Surrogate-model predictions

Q: What does surrogate r2SCAN+rVV10 give for hexagonal AuSn(10-11) with a rhombohedral Ni3C(10-14) overlayer?
A: The interface separation energy is 3.25 J/m².

Q: What does surrogate r2SCAN+rVV10 give for a Ba(110)/ZrN(110) stack (remark: this method has passed no lab check, and failed one on pairs that react)?
A: The work of interfacial separation per unit area is 2.04 J/m².

Task: estimate the surrogate r2SCAN+rVV10 result for tetragonal CuAl2(101) with a hexagonal Pt2Si3(10-10) overlayer.
Answer: interface separation energy 2.29 J/m²

Task: estimate the surrogate r2SCAN+rVV10 result for Pnma CsPbBr3(010) on Fdd2 Au2O3(110).
Answer: interface separation energy 1.25 J/m²

Task: estimate the surrogate r2SCAN+rVV10 result for defect chalcopyrite ZnAl2Se4(001) with a hexagonal MoN(10-10) overlayer (remark: this method failed a lab check: work of separation).
Answer: interface separation energy 0.97 J/m²

Task: estimate the surrogate r2SCAN+rVV10 result for tetragonal Zr3Te(100) with a cubic NbC(100) overlayer.
Answer: interface separation energy 2.46 J/m²

Q: What does surrogate r2SCAN+rVV10 give for monoclinic In6S7(001) with a cubic Mg2Ge(111) overlayer?
A: The interface separation energy is 0.59 J/m².

Task: estimate the surrogate r2SCAN+rVV10 result for rock-salt LiI(100) with a hexagonal Pm(0001) overlayer (remark: this method failed a lab check: work of separation).
Answer: interface separation energy 0.7 J/m²

Task: estimate the surrogate r2SCAN+rVV10 result for cubic YN(100) with a hexagonal V2AlC(0001) overlayer (remark: this method failed a lab check: work of separation).
Answer: interface separation energy 2.1 J/m²

Task: estimate the surrogate r2SCAN+rVV10 result for cubic ThN(100) with an orthorhombic ZrSi(111) overlayer.
Answer: interface separation energy 1.72 J/m²

Task: estimate the surrogate r2SCAN+rVV10 result for Fd-3m LaRu2(100) on Pnma TiSi(001).
Answer: interface separation energy 3.66 J/m²

Task: estimate the surrogate r2SCAN+rVV10 result for tetragonal W2B(101) with a monoclinic Pd5B2(100) overlayer.
Answer: interface separation energy 4.15 J/m²

Q: What does surrogate r2SCAN+rVV10 give for a V(110)/CdF2(110) stack (remark: this method failed a lab check: a work of adhesion's change between two substrates)?
A: The work of interfacial separation per unit area is 2.8 J/m².

Q: What does surrogate r2SCAN+rVV10 give for cubic ZrRh3(100) with a fluorite-type PtIn2(111) overlayer?
A: The interface separation energy is 2.83 J/m².

Task: estimate the surrogate r2SCAN+rVV10 result for rhombohedral RbSmSe2(10-14) with a hexagonal ZrB2(10-11) overlayer (remark: this method failed a lab check: work of separation).
Answer: interface separation energy 1.19 J/m²

Q: What does surrogate r2SCAN+rVV10 give for hexagonal GaS(0001) with a trigonal CaMg2N2(0001) overlayer?
A: The interface separation energy is 0.63 J/m².

Task: estimate the surrogate r2SCAN+rVV10 result for tetragonal SnO2(110) with a zircon-type TbAsO4(100) overlayer.
Answer: interface separation energy 1.18 J/m²

Q: What does surrogate r2SCAN+rVV10 give for bcc V(110) with a trigonal Ag2F(01-11) overlayer?
A: The interface separation energy is 3.54 J/m².

Q: What does surrogate r2SCAN+rVV10 give for I4/mcm Ta2B(001) on I41/amd Sn(110)?
A: The interface separation energy is 2.75 J/m².

Q: What does surrogate r2SCAN+rVV10 give for orthorhombic W2C(010) with a tetragonal Nb3Si2(110) overlayer?
A: The interface separation energy is 5.12 J/m².

Q: What does surrogate r2SCAN+rVV10 give for hexagonal Sc2O2S(0001) with a L12 HfIr3(111) overlayer (remark: this method failed a lab check: work of separation)?
A: The interface separation energy is 1.38 J/m².

Task: estimate the surrogate r2SCAN+rVV10 result for tetragonal Mn2Au(001) with a Mn5Si3-type Y5Si3(10-10) overlayer.
Answer: interface separation energy 2.77 J/m²

Q: What does surrogate r2SCAN+rVV10 give for TiO2(100) (P4_2/mnm) with a NaCl-type ThGe(100) overlayer (remark: this method failed a lab check: work of separation)?
A: The interface separation energy is 1.11 J/m².

Task: estimate the surrogate r2SCAN+rVV10 result for cubic ScPt(110) with an A15 Nb3Te(110) overlayer.
Answer: interface separation energy 3.26 J/m²